Estimates only: a machine-learned model predicted what each named method would give, and no value below is a calculation or measurement. Some random noise has been added.

For the binding energy for neutral pair from neutral constituents (positive = bound) for a Cu_Si-H_i pair in zinc-blende silicon carbide, the ML-estimated HSE value is about 3.5 eV.
Density functional theory with ML-estimated r²SCAN puts the segregation energy per atom (most stable interface position minus a position inside the semiconductor) for one silver atom in an interstitial position where a-La0.9Ga0.1O1.5 meets SiGe(001) (remark: an idealized interface; a learned potential made the glass) at about -1.7 eV.
For the binding energy Eb for neutral defects (positive means attraction) for the Hf_Si–Al_i complex in zinc-blende Si0.5Ge0.5 (F-43m, cubic, chemically ordered alloy), the ML-estimated HSE value is 2.6 eV.
Modelling tin occupying one Si site at an interface site in the ZrPt3 (relaxed from COD 1522858)/silicon(111) stack (remark: an idealized interface) with ML-estimated r²SCAN, one finds that the segregation energy (minimum dopant energy over interface sites minus its energy within the semiconductor) is -0.40 eV.
What does ML-estimated HSE give for the trap binding energy (last interstitial only, all species neutral, positive if trapped) of the complex formed when the titanium interstitial joins the Ga3V complex in silicon-I? about 1.8 eV.
What does ML-estimated HSE give for the pair binding energy (neutral pair from neutral constituents, energy released on pairing) of interstitial Au next to interstitial H in diamond-cubic Ge (Fd-3m)? 1.00 eV.
Next is antimony substituting for Si at the buried interface of zinc-covered silicon(110) (remark: an idealized interface), where ML-estimated r²SCAN puts the segregation energy (final minus initial energy as the dopant leaves the semiconductor interior for the best interface site) at about -1.12 eV.
